Every entry in this file is a machine-learned estimate of what the listed functional would return, not a calculated or measured result. Some random noise has been added.

ML-HSE06 binding energy Eb (neutral defects, positive if bound) for Zr on Al's site next to interstitial Cu in zinc-blende AlAs (F-43m): about 0.63 eV.
With the ML-r2SCAN+rVV10 functional, the interfacial work of separation (both surfaces relaxed, impurity retained by the one that binds it more strongly) for an interface holding 7.8 atoms/nm² of carbon between Ga(010) and TiO2(110) (rutile type) (remark: this method failed a lab check: a work of adhesion's change between two substrates) works out to 1.0 J/m^2.
With exchange and correlation described by ML-r2SCAN, the bulk-to-interface transfer energy (dopant energy at the best interface site minus that in the semiconductor) for a single indium atom replacing Si at the plane of contact between ErBi and Si(111) (remark: an idealized interface) is -0.84 eV.
Checked the ML-HSE06 pair binding energy (energy cost of separating the pair) for neutral pair from neutral constituents for a vacancy of C next to interstitial Cu in 4H-SiC (P63mc) and got 3.6 eV.
The ML-HSE06 functional places the cluster binding energy (isolated neutral vacancy and dopants minus the neutral cluster) for a cluster of one Mg and three In substituted next to a vacancy in elemental silicon-I at about 6.7 eV.
In the case of a complex of an interstitial vanadium atom and a substitutional In impurity at the Si site in zinc-blende Si₀.₅Ge₀.₅ (F4̄3m, long-range-ordered alloy), the binding energy of the complex (positive means attraction) for neutral pair from neutral constituents from ML-HSE06 is 1.2 eV.
Applied to the carbon-ruthenium pair (C_i–Ru_i) in cubic GaAs, ML-HSE06 gives the binding energy E_b for neutral pair from neutral constituents (energy released on pairing) as 2.1 eV.
Modelling the As2BiV cluster in diamond-cubic Ge (Fd-3m) with ML-HSE06, one finds that the total binding energy (energy released on assembling the neutral cluster from isolated neutral defects) is about 5.0 eV.
In ML-r2SCAN, the segregation energy (final minus initial energy as the dopant leaves the semiconductor interior for the best interface site) associated with phosphorus on the Si sublattice at the interface that Si(100) forms with TaGe2 (CrSi2 type) (remark: an idealized interface) is -0.9 eV.
Entry for a defect pair of the vanadium interstitial and a nitrogen atom occupying a silicon lattice site in zinc-blende Si0.5Ge0.5 (F-43m, modeled as an ordered alloy): ML-HSE06 binding energy (positive if they attract) (between neutral defects) = 2.89 eV.
Evaluating the pairing energy for neutral defects (positive means attraction) for Sc on Ga's site next to Sn on Ga's site in zinc-blende GaSb (F-43m) with ML-HSE06 gives 1.04 eV.
Our ML-r2SCAN estimate of the relaxed separation work for the Sr(001)/orthorhombic perovskite-structured LaScO3(100) boundary decorated with 10.9 atoms of chromium per square nanometre (remark: not checked against measurements) is 1.09 J/m^2.
